# ML estimates for real and hypothetical materials

[ML-r²SCAN] Ba6P3N in R-3c: high-frequency dielectric constant ε_∞ (r2SCAN) = 7.34
[ML-r²SCAN] LaNb₂O₄ in No. 167: high-frequency dielectric constant ε_∞ (r2SCAN) = 8.7
[ML-r²SCAN] RbNa₂Ho(PS₄)₂ in No. 164: ion-clamped dielectric constant = 3.96
[ML-r²SCAN] Hf2B2O7 in P-1: high-frequency dielectric constant ε_∞ (r2SCAN) = 4.07
[ML-HSE06] Cs₁₇PaPb₂₁Se₃₂ in No. 88: ion-clamped dielectric constant = 6.46
[ML-HSE06] La4MnSe7 in Cm: ion-clamped dielectric constant = 7.40
[ML-r²SCAN] lanthanum indate (LaInO₃) in No. 62: ion-clamped dielectric constant = 4.51
[ML-r²SCAN] Sb₄Mo₅O₁₇ in No. 2: high-frequency dielectric constant ε_∞ (r2SCAN) = 7.00
[ML-HSE06] Mg₃WN₄ in No. 121: ion-clamped dielectric constant = 4.57
[ML-r²SCAN] CsGa₃Sn₇F₂₄ in No. 15: high-frequency dielectric constant ε_∞ (r2SCAN) = 2.84
[ML-r2SCAN and r2SCAN+rVV10] calcium antimonide (Ca₃Sb₂) in No. 164: ion-clamped dielectric constant = 7.99
[ML-HSE06] Ca2Zn2Ag2O5 in P4322: ion-clamped dielectric constant = 4.33
[ML-HSE06] Na₂ZnNiO₄ in No. 129: ion-clamped dielectric constant = 4.93
[ML-r²SCAN] RbBaBi in No. 189: high-frequency dielectric constant ε_∞ (r2SCAN) = 8.2
[ML-r2SCAN+rVV10 and HSE06] AgPaCl6 in C2/m: ion-clamped dielectric constant = 3.42
[ML-r²SCAN] Pb₂CuVTe₄ in No. 70: high-frequency dielectric constant ε_∞ (r2SCAN) = 17.5